Surrogate-model predictions

The Na-W pair (Na_i–W_Zr) in monoclinic zirconia was studied in estimated HSE (remark: shallow levels aren't counted), where its (+2/+1) CTL above the VBM equals 3.31 eV.
The Mn-Cl pair (Mn_i–Cl_O) in corundum (alumina) was studied in ML-predicted HSE (remark: shallow levels aren't counted), where its (+1/0) CTL above the VBM equals 6.48 eV.
The Ni-N pair (Ni_i–N_O) in monoclinic hafnium oxide [#14] was studied in ML-estimated HSE (remark: shallow levels aren't counted), where its (0/-1) CTL above the VBM equals 3.62 eV.
The Li-Se pair (Li_i–Se_N) in aluminum nitride was studied in surrogate HSE (remark: shallow levels aren't counted), where its (+1/0) CTL above the VBM equals 4.65 eV.
The vacancy-Fe pair (VSi–FeSi) in low quartz (silica) was studied in ML-estimated HSE (remark: shallow levels aren't counted), where its (+2/+1) CTL above the VBM equals 0.29 eV.
The Cu-Co pair (Cu_i–Co_i) in gallium nitride was studied in ML-HSE (remark: shallow levels aren't counted), where its (+2/0) CTL above the VBM equals 2.57 eV.
Within ML-estimated HSE, the Li-Ba pair (LiB–BaB) in c-boron nitride (remark: shallow levels aren't counted) is found to have a (0/-1) CTL above the VBM of 1.55 eV.